Within ML-r2SCAN+rVV10, 2L-TaC4O4Cl(H2O)2 (remark: this method failed a lab check) is found to have a work of separation of 0.328 J/m². Within ML-r2SCAN+rVV10, 2L-Ba3Si4O10(OH)2 (remark: this method failed a lab check) is found to have a work of separation of 0.322 J/m². Within ML-r2SCAN+rVV10, bilayer VGeTe3 (remark: this method failed a lab check) is found to have a work of separation of 0.299 J/m². 2L-SeTe was studied in ML-r2SCAN+rVV10 (remark: this method failed a lab check), where its work of separation equals 0.351 J/m². 2L-SiAs2 was studied in ML-r2SCAN+rVV10 (remark: this method failed a lab check), where its work of separation equals 0.291 J/m². 2L-PtS was studied in ML-r2SCAN+rVV10 (remark: this method failed a lab check), where its work of separation equals 0.544 J/m². Within ML-r2SCAN+rVV10, bilayer PdCl2 (remark: this method failed a lab check) is found to have a work of separation of 0.258 J/m². Within ML-r2SCAN+rVV10, 2L-NaSnAsO3F(OH) (remark: this method failed a lab check) is found to have a work of separation of 0.538 J/m².